Estimates, from a fitted model

# ML-estimated Young's modulus [GPa]; ML-estimated hardness [GPa]; ML-estimated modulus of rigidity [GPa]
Mn0.03TePb0.97 is 59 0.38 23
HfMn2C2 (Pbcm) is 270 12 110
SiN0.0305C0.9865B0.015 is 400 27 170
Eu0.95Ba0.05O (europium barium oxide) is 130 5.3 55
CaGa6Bi4Se16 (calcium gallium bismuth selenide) is 44 1.9 17
Ta-Fe-Al-Ga compound Ta0.33Fe0.335Al0.3149Ga0.0201 is 250 12 90
Ti0.92C0.08N (Fm-3m) is 460 25 190
Ni0.03Ti0.97C0.98 is 460 31 190
F0.9Cl0.1 is 12 0.77 4.7
BaMnSi (barium manganese silicide) (P4/nmm) is 52 3.3 22
Lu5NiRe3O16 is 190 12 70
Fe3.52Ge0.48N0.95 is 200 7.2 74
Ti2Si2O7 is 210 13 78
Sr2Eu2SiO7 is 150 9 57
V0.68Te7.32O0.02 is 32 0.9 12
Al2Si2O7 is 230 13 90
Nb0.5Zr0.5P2 (niobium zirconium phosphide) is 230 9 100
AuSn3.6Si0.4 (gold tin silicide) is 44 1.4 15
Ni2ZnSb2S is 120 4.7 45
Al-Pt compound Al3.77Pt0.23 is 120 3.4 45
Cr0.6Ti0.4 (Im-3m) is 160 5.8 60
Nb0.3Ta0.7N2 (niobium tantalum nitride) (I41/a) is 420 21 170
FeNCu is 140 4.3 54
Sc1.07Yb0.93Si2O7 is 200 11 70